Throughout this document, values are a machine-learned model's estimates of what the named functional would produce, not calculations or measurements. Some random noise has been added.

Next is a complex of F substituting for Ge and the Sb_Ge substitutional defect at nearest-neighbour separation in germanium, where ML-predicted HSE06 puts the binding energy (neutral pair relative to its separate neutral parts, positive if bound) at about 1.1 eV.
Question: For the InV complex in Ge with interstitial B attached (remark: all defects neutral), what is the stepwise interstitial binding energy in ML-predicted HSE06? Answer: 4.9 eV.
Density functional theory with ML-predicted HSE06 puts the binding energy for Zn occupying one Si site and Sc at a site normally held by Si on neighbouring sites in silicon (remark: all defects neutral) at 1.8 eV.
We consider the defect in silicon made by adding the Hf interstitial to a vacancy whose nearest neighbours include three Sb (remark: all defects neutral), for which the ML-predicted HSE06 interstitial trapping energy is about 1.8 eV.
Note that the ML-predicted HSE06 pair binding energy for a defect pair in silicon with Mg at a site normally held by Si next to Sr on the Si sublattice (remark: all defects neutral) is 2.28 eV.
Checked the ML-predicted HSE06 neutral-pair binding energy for the La-on-Si substitution next to Co at a site normally held by Si in silicon and got 1.78 eV.
Entry for the N_i defect attached to the AlV complex in Si (Fd-3m): ML-predicted HSE06 interstitial detachment energy (cost of moving the added interstitial far from the cluster, all species neutral) = 4.0 eV.
We consider a vacancy whose nearest neighbours include four Ga in silicon after capturing an extra Nb atom between lattice sites (remark: all defects neutral), for which the ML-predicted HSE06 incremental interstitial binding energy is 1.7 eV.
Entry for germanium with the Ti_Ge substitutional defect sitting right next to one Mo atom in an interstitial position: ML-predicted HSE06 binding energy (separated minus paired, all defects neutral) = about 1.6 eV.
When a monovacancy with four Sb substituted in its first shell in silicon is treated with ML-predicted HSE06, the total neutral-cluster binding energy is 5.99 eV.
Using ML-predicted HSE06, we find that the pair binding energy for SiGe containing Y occupying one Si site and the Cr_i defect as nearest neighbours (remark: all defects neutral) is about 1.8 eV.
The table lists the ML-predicted HSE06 neutral complex binding energy for germanium containing Pd at an interstitial site and the Ag interstitial as nearest neighbours as 0.64 eV.
In the ML-predicted HSE06 description of interstitial Cu directly beside Ag at an interstitial site in SiGe, the neutral-pair binding energy (positive when the pair is more stable than its separate neutral parts) is 0.32 eV.
